Formula; Method; Remark; W_sep [J/m2]
2L-FeO; ML-r2SCAN+rVV10; this method failed a lab check; 0.42
bilayer ThNI; ML-r2SCAN+rVV10; this method failed a lab check; 0.28